ML-r2SCAN gives TiS deposited on AlGaN₂(000-1) an interface energy of -0.17 J/m².